Rh$_3$Sb$_2$Se$_2$ [C2/m], (001) surface plane by ML-r²SCAN+rVV10 -> work function 4.91 eV
Lu$_3$Si$_3$PdRh$_2$ [Pca2$_1$], (010) surface plane by ML-r2SCAN -> work function 3.71 eV
Mg6Pt5 [Immm], (100) surface by ML-r²SCAN+rVV10 -> work function 4.18 eV
AlW$_2$Sn$_6$ [C222], (100) surface plane by ML-r2SCAN -> work function 4.32 eV
Nb$_2$Si [Fddd], (011) surface plane by ML-r2SCAN -> work function 3.93 eV
Sr3Pt2Ge4 [C2/m], (100) surface by ML-PBEsol -> work function 2.45 eV
InCuAg$_2$ [I4/mmm], (001) surface plane by ML-r2SCAN -> work function 4.23 eV
Y$_2$Cu$_2$Ge [Ima2], (101) surface plane by ML-r2SCAN -> work function 3.15 eV
Hf4ZrB3Au2 [Pmc21], (100) surface by ML-r2SCAN -> work function 3.86 eV
NaNb$_2$O$_5$ [C2/m], (100) surface plane by ML-r²SCAN+U -> work function 2.42 eV
RhAuSn$_3$ [R3m], (10$\bar{1}$4) surface plane by ML-PBEsol -> work function 4.42 eV
Y6Mg5Si4 [Immm], (110) surface by ML-r2SCAN -> work function 3.49 eV
Au$_2$Zn$_3$Sn [Pn$\bar{3}$m], (111) surface plane by ML-r2SCAN -> work function 4.37 eV
Cu3Sb2 [P4/nmm], (103) surface by ML-r²SCAN+rVV10 -> work function 4.62 eV
Zn$_3$Cr$_2$Ag$_2$Pd$_{17}$ [Fmm2], (131) surface plane by ML-r2SCAN -> work function 4.81 eV
RhTe [R-3m], (0001) surface by ML-r2SCAN -> work function 4.57 eV
Ti5Cu8Ga3 [Pm-3m], (110) surface by ML-r2SCAN -> work function 4.27 eV
TeMo$_2$N$_2$O$_2$ [R$\bar{3}$m], (0001) surface plane by ML-r2SCAN -> work function 5.46 eV
Er2MgIr3 [P4/mmm], (001) surface by ML-r2SCAN -> work function 3.17 eV
SmMoRuSi2 [I-4m2], (112) surface by ML-PBEsol -> work function 4.22 eV
AlSc$_4$O [Cmcm], (001) surface plane by ML-r2SCAN -> work function 3.40 eV
Ac$_3$Cu$_4$Si$_5$Pd$_{27}$ [P1], (0001) surface plane by ML-r2SCAN -> work function 4.18 eV
Mn2NPt [I4/mmm], (213) surface by ML-r2SCAN -> work function 4.16 eV
SrGa2H2 [P-3m1], (01-13) surface by ML-r2SCAN -> work function 3.58 eV